Rough figures, taken from calculations and perturbed at random

Within approximate HSE06, diffusion of interstitial Ag in corundum alumina (space group R-3c) (1+ charge state) is found to have a migration energy for two-dimensional diffusion in the (0 0 1) plane of 1.7 eV.
O migration by the interstitial mechanism in GaAs (space group F-43m) (zinc-blende, charge 0) was studied in approximate r2SCAN, where its migration barrier for 3D diffusion equals 1.6 eV.